Approximate values from a learned model for possibly hypothetical materials (not calculations):

ML-r2SCAN+U predicts that BiMn₂O₆P in Pnma, no. 62 has a valence-band hole effective mass of 4.2 m_e.
ML-HSE06 with spin-orbit coupling where it matters, over all directions predicts that Ba₃CrNp₂O₉ in P-3m1, no. 164 has an electron effective mass m* of 9.1 m_e.
ML-r2SCAN+rVV10 gives Cd₂Sb₄Sr₂Th in C2/m, no. 12 an estimated band gap E_g of 0.13 eV.
ML-HSE06 predicts that a (110)-oriented CrO₆TaTi surface in P4₂nm, no. 102 (from the bulk band edges) has an IP of 8.22 eV.
ML-r2SCAN+rVV10 with HSE06 band edges gives Seᵢ in Se₂Te in C2, no. 5 (at the allowed chemical potentials that minimize its formation energy) (remark: further charges may be stable) a ΔH_f (E_F = E_VBM + E_g/2) of 1.30 eV.
ML-HSE06+SOC predicts that In0.4375Ga0.5625As/In0.1875Al0.25Ga0.5625As on In0.5Al0.5As(001) (remark: this method failed a lab check) has a VBO (In₀.₄₃₇₅Ga₀.₅₆₂₅As relative to In₀.₁₈₇₅Al₀.₂₅Ga₀.₅₆₂₅As) of 0.05 eV.
ML-HSE06 gives a (001)-oriented O₁₀S₂Sc₂Te surface in P2₁/c, no. 14 (from the bulk band edges) an IP of 8.75 eV.
ML-HSE06 predicts that a (041)-oriented B₄CrPr surface in Pbam, no. 55 (from the bulk band edges) (remark: 4f levels left out) has an IP of 4.07 eV.
ML-HSE06 predicts that CaMn₆O₉Sr₂ in R3c, no. 161 has an estimated band gap E_g of 2.69 eV.
ML-r2SCAN with HSE06 band edges predicts that In_Cu in CuGePS in R3m, no. 160 (at the allowed chemical potentials that minimize its formation energy) (remark: further charges may be stable) has a ΔH_f (E_F = E_VBM + E_g/2) of 1.75 eV.
ML-r2SCAN gives the interface between crystalline Ta₃HfN₄ and amorphous Al₂O₃ (remark: a learned potential made the glass) an unrelaxed work of adhesion of 1.04 J m⁻².
ML-r2SCAN+rVV10 with HSE06 band edges predicts that Fm-3m CaS(100) on C2/m MgV2O6(10-1) has a VBO (CaS relative to MgV₂O₆) of 2.65 eV.
ML-r2SCAN gives Al₆SiTh₂ in C2/m, no. 12 a bare plasma frequency ω_pl of 4.01 eV.
ML-HSE06 predicts that Ge₂Pd₂Pt₃ in Cm, no. 8 has an estimated band gap E_g of 0.00 eV.
ML-r2SCAN predicts that a (12-1)-oriented Cu₂O₁₄PRb₄V₃ surface in C2/c, no. 15 (from the bulk band edges) has an IP of 5.73 eV.
ML-r2SCAN+rVV10 gives Cu(001) on corundum-structured In₂O₃(01−12) (remark: this method failed a lab check) a work of separation W_sep of 1.78 J m⁻².